Machine-learning estimates for materials that may not exist (not first-principles results)

| formula | symmetry | method | remark | result |
|---|---|---|---|---|
| Y₅Co₁₄Cu₈Si₇ | P-6m2 | ML-r²SCAN | - | shear modulus 69 GPa |
| Ir(001) on C-ended MoC(0001) (tungsten carbide structure) | - | ML-r²SCAN+rVV10 | this method failed a lab check | work of separation 6.35 J/m² |